Surrogate-model predictions

| Formula | Theory | Remark | Work of separation [J/m²] |
|---|---|---|---|
| Fe4N(100) with a WC(10-11) overlayer | estimated r²SCAN+rVV10 | - | 5.36 |
| SiTe2(10-10) with a CoSi2(110) overlayer | estimated r²SCAN+rVV10 | - | 1.42 |
| P21/m HfSe3(101) on I4/mmm La2O2Te(101) | estimated r²SCAN+rVV10 | - | 0.53 |
| TiS3(001) with a Mo2C(010) overlayer | estimated r²SCAN+rVV10 | this method failed a lab check: work of separation | 2.16 |
| F-43m SiC(100) on P63/mmc GaS(0001) | estimated r²SCAN+rVV10 | - | 1.01 |
| CaMoO4(001) with a CuS2(100) overlayer | estimated r²SCAN+rVV10 | this method failed a lab check: work of separation | 0.29 |
| AlP(111)A with a Nb3Sn(111) overlayer | estimated r²SCAN+rVV10 | this method failed a lab check: work of separation | 3.11 |
| BaCu2O2(001) with a NbGa3(001) overlayer | estimated r²SCAN+rVV10 | this method failed a lab check: work of separation | 1.25 |
| AlAs(111)A with a Ti2AlN(0001) overlayer | estimated r²SCAN+rVV10 | this method failed a lab check: work of separation | 2.95 |
| RuP2(001) with a ThRh3(111) overlayer | estimated r²SCAN+rVV10 | this method failed a lab check: work of separation | 3.94 |
| Pt(100) with a MgAu(100) overlayer | estimated r²SCAN+rVV10 | - | 4.45 |
| Im-3m Fe(110) on P63/mmc K3Sb(0001) | estimated r²SCAN+rVV10 | this method failed a lab check: work of separation | 0.63 |
| Sr(001) on MoN-ended MoN(11−20) (δ-MoN structure) | estimated r²SCAN+rVV10 | this method has passed no lab check, and failed one on pairs that react | 1.79 |
| NaAlF4(010) with a Ca2SiO4(010) overlayer | estimated r²SCAN+rVV10 | - | 0.72 |
| Bi(0001) with a Co2MnGa(100) overlayer | estimated r²SCAN+rVV10 | - | 1.59 |
| Ti(0001) on Al-ended Ta2AlC(0001) (211 MAX structure) | estimated r²SCAN+rVV10 | this method has passed no lab check, and failed one on pairs that react | 3.91 |
| Be(0001) on CoSi(001) (FeSi structure) | estimated r²SCAN+rVV10 | this method has passed no lab check, and failed one on pairs that react | 3.07 |
| TlCl(110) with a Zr3AlN(010) overlayer | estimated r²SCAN+rVV10 | this method failed a lab check: work of separation | 1.7 |
| Ti6O(0001) with a ZrSi2(010) overlayer | estimated r²SCAN+rVV10 | - | 5.29 |
| Pnma NaMgF3(010) on R-3m CaCN2(01-12) | estimated r²SCAN+rVV10 | - | 0.94 |
| La(001)–N-terminated Ta2N(0001) interface | estimated r²SCAN+rVV10 | this method has passed no lab check, and failed one on pairs that react | 3.03 |
| Nb(110) with a ZrMo2(110) overlayer | estimated r²SCAN+rVV10 | - | 4.38 |
| F-43m NbRuSb(100) on Fm-3m SrSe(100) | estimated r²SCAN+rVV10 | - | 1.26 |
| Pm-3m BaMoO3(100) on Fm-3m LaP(100) | estimated r²SCAN+rVV10 | this method failed a lab check: work of separation | 1.41 |
| Rh(110) with a HfSiS(001) overlayer | estimated r²SCAN+rVV10 | - | 2.11 |
| La2O2Se(0001) with a tetragonal HfO2(100) overlayer | estimated r²SCAN+rVV10 | - | 2.01 |
| Fm-3m Ca(111) on P42/mnm MoO2(001) | estimated r²SCAN+rVV10 | - | 2.57 |
| Fm-3m BaO(100) on Fm-3m K2Te(110) | estimated r²SCAN+rVV10 | - | 0.33 |
| Li(100) with a Ni3Si(111) overlayer | estimated r²SCAN+rVV10 | - | 2.05 |
| RbSmSe2(10-14) with a Sr3SnO(110) overlayer | estimated r²SCAN+rVV10 | this method failed a lab check: work of separation | 0.7 |
| ThP(100) with a Ni5Ge3(100) overlayer | estimated r²SCAN+rVV10 | - | 2.63 |
| ZnGa2O4(100) with a Co2MnGa(110) overlayer | estimated r²SCAN+rVV10 | this method failed a lab check: work of separation | 2.33 |